These calculated values have been blurred a little, so none is exact.

Our approximate HSE estimate of the charge-state transition level (3+/2+) referenced to the VBM for Sn on Ga's site next to W on In's site in InGaZnO4 (P2/m, an ordered alloy) (remark: Sn_Ga–W_In(+3) can rearrange into a lower defect; Sn_Ga–W_In(+2) can rearrange into a lower defect) is about 2.68 eV.
When the lithium-vacancy pair (Li_Al–V_N) in 2H-aluminium nitride is treated with approximate HSE, the charge-state transition level (0/-) referenced to the VBM is about 1.40 eV.
For the magnesium-niobium pair (Mg_Zr–Nb_Zr) in baddeleyite (zirconium oxide) (remark: the host may rearrange around Mg_Zr–Nb_Zr(+1)), we find the approximate r²SCAN charge-state transition level (+/-) referenced to the VBM to be 0.28 eV.
With exchange and correlation described by approximate r²SCAN, the charge-state transition level (0/-) referenced to the VBM for a carbon interstitial (C_i) in elemental silicon-I is about 0.5 eV.
Based on approximate HSE, the charge-state transition level (0/-) referenced to the VBM for the magnesium-zinc pair (Mg_Al–Zn_Al) in 2H-aluminium nitride is estimated at about 0.9 eV.
With exchange and correlation described by approximate PBE0, the charge-state transition level (0/-) referenced to the VBM for the nitrogen-sodium pair (N_O–Na_Mg) in cubic magnesium monoxide (Fm-3m) is 1.86 eV.
Next is Ti on Hf's site next to interstitial N in monoclinic HfO2 (P21/c) (remark: Ti_Hf–N_i(-3) can rearrange into a lower defect; Ti_Hf–N_i can rearrange into a lower defect), where approximate r²SCAN puts the charge-state transition level (-/3-) referenced to the VBM at about 2.51 eV.
Evaluating the charge-state transition level (2+/+) referenced to the VBM for the hydrogen-oxygen pair (H_i–O_i) in α-aluminium oxide with approximate HSE gives 0.68 eV.
The approximate r²SCAN value of the charge-state transition level (2+/-) referenced to the VBM for an oxygen–scandium divacancy (V_O–V_Sc) in cubic scandium(III) oxide (Ia-3) (remark: the host may rearrange around v_O–v_Sc(+2)) is about 0.09 eV.
Here the charge-state transition level (2-/3-) referenced to the VBM for the aluminum-magnesium pair (Al_Si–Mg_Si) in alpha-quartz silicon(IV) oxide (P3_221) (remark: Al_Si–Mg_Si(-3) may not be converged) is given by approximate r²SCAN as about 4.05 eV.
Approximate r²SCAN puts the charge-state transition level (+/-) referenced to the VBM for the calcium-niobium pair (Ca_Hf–Nb_Hf) in monoclinic hafnium dioxide (remark: the host may rearrange around Ca_Hf–Nb_Hf(+1)) at about 0.2 eV.
If approximate HSE is used for C on O's site next to a vacancy of O in HfZrO4 (Pc, an ordered alloy), the resulting charge-state transition level (2+/0) referenced to the VBM is about 3.2 eV.
Density functional theory with approximate r²SCAN puts the charge-state transition level (2+/+) referenced to the VBM for N on O's site next to Sr on La's site in hexagonal La2O3 (P-3m1) (remark: the host may rearrange around N_O–Sr_La(+2); the host may rearrange around N_O–Sr_La(+1)) at about 1.1 eV.
Approximate r²SCAN charge-state transition level (+/0) referenced to the VBM for the tantalum-vacancy pair (Ta_W–V_W) in 2H-tungsten(IV) selenide (remark: at or just beyond a band edge in HSE06): 0.3 eV.
In the approximate PBE0 description of the fluorine-vacancy pair (F_O–V_La) in rhombohedral lanthanum aluminum oxide (R-3c), the charge-state transition level (2+/+) referenced to the VBM is about 0.74 eV.
Q: What is the approximate HSE charge-state transition level (3+/2+) referenced to the VBM for the nitrogen-nitrogen pair (N_O–N_O) in monoclinic hafnium dioxide? A: about 1.8 eV.
